ML estimates for known or invented materials (not simulated directly):

[ML-r2SCAN+U] CaY2O4 (Pbcm, No. 57): G = 63 GPa
[an ML model of a dielectric-dependent hybrid + SOC] interface of β-Al0.5In0.25Ga1.25O3 with β-In0.25Al0.75GaO3 on β-Al1.25In0.5Ga0.25O3(001) (remark: this method failed a lab check): VBO (first layer relative to the second layer) = 0.10 eV
[ML-r2SCAN+rVV10] Be3Zn12Te21Se8 (I2_12_12_1, No. 24), neutral Be vacancy, under beryllium-rich conditions: defect formation energy = 2.13 eV
[ML-PBEsol + SOC] CeZrTc2Sb3 (P6_3/mmc, No. 194): ρ(300 K) = 97 μΩ·cm
[ML-r2SCANh] NaAuO (I4/mmm, No. 139): static dielectric constant = 6.38
[ML-HSE06 + SOC] Al0.125Ga0.875As0.625Sb0.375/In0.5Ga0.5P0.75Sb0.25 on Al0.625Ga0.375As(001) (remark: this method failed a lab check): CBO (second layer relative to the first layer) = -0.10 eV
[ML-r2SCAN with HSE06 band edges] scheelite-type CaWO4, Ca antisite on the W site (remark: further charges may be stable): (+/0) donor level above the valence band = 1.82 eV
[ML-r2SCAN+rVV10 with HSE06 band edges] Sr5P8 (C2/m, No. 12), substitutional N on the P site, optimal growth conditions for forming the defect (remark: further charges may be stable): midgap formation energy = 1.38 eV
[ML-r2SCAN] SiMoW4 (Pmma, No. 51): ħω_p = 4.75 eV
[ML-r2SCAN] largely disordered BaW/HfO2, with 7 interfacial O atoms per nm² (remark: a learned potential made the glass): W_sep (unrelaxed) = 2.58 J/m2
[ML-r2SCAN+rVV10 with HSE06 band edges] CdP2 (100) [Pna2_1] on a CdSe (110) [F-43m] substrate: VBO (film relative to the substrate) = 0.57 eV
[ML-r2SCAN] ErMoN2 (Pnma): heat of formation = -1.34 eV per atom
[ML-r2SCAN+rVV10] amorphous 25.8Bi2O3-46.5SiO2-27.7ZrO2 (mol%) (remark: a learned potential made the glass): formation energy relative to the pure elements = -2.53 eV per atom
[ML-r2SCAN] Zr3Pd on amorphous ZrO2 (remark: a learned potential made the glass; this method failed a lab check): WF_eff = 3.70 eV
[ML-r2SCAN+rVV10 with HSE06 band edges] Pnma BaSi2O5(100) on P213 RuGe(100): VBO (film relative to the substrate) = -3.48 eV
[ML-r2SCAN] CsBePO4 (Pna2_1, No. 33), (120) surface plane: valence band maximum below the vacuum level = 5.63 eV
[ML-r2SCAN+U and HSE06] cavoite (CaV3O7): static dielectric constant = 7.6
[ML-r2SCAN] CaScSn2V2 (Cmmm, No. 65): ħω_p = 1.90 eV
[ML-r2SCAN+rVV10] BaLa2S4 (P-6, No. 174): predicted E_gap = 2.14 eV
[ML-r2SCAN] Ba20Ga9Cu10Ni3Ag2 (P4/m): ħω_p = 1.62 eV
[ML-r2SCAN, quasi-harmonic to first order] GdMg3MnPO9 (P312, No. 149): direction-averaged linear expansion coefficient αL(300 K) computed with the r2SCAN functional = 6.9 ppm/°C
[ML-r2SCAN] Bi13Se2 (P-1, No. 2), (11-2) surface plane: E_surf = 0.24 J/m2
[ML-r2SCAN] Hf6Sc3Ti6Zn2Co3 (Pnma, No. 62): ħω_p = 1.48 eV
[ML-r2SCAN+rVV10] TiSi2 (010) [Fddd] grown on BaNiO3 (10-10) [P6_3/mmc] (remark: this method failed a lab check): interface separation energy = 2.21 J/m2